Machine-learning estimates, not calculations

With ML-HSE06, we obtain for interstitial Na beside Ba on the Ge site in quartz-type GeO2 a pair binding energy at total charge +1 of 1.08 eV.
Calculations on a Re atom occupying a Hf site beside substitutional As on the Hf sublattice in monoclinic HfO2 with surrogate HSE06 yield a binding energy of the complex formed via As_Hf(-1) + Re_Hf(-1) → As_Hf–Re_Hf(-2) of 0.34 eV.